ML estimates (not calculations).

Calculations on a-Zr-H-N (24 at.% H and 6 at.% N, balance Zr, 1.426 g/cm3) with ML-r²SCAN (remark: a learned potential made the glass) yield a static dielectric constant of 15.5.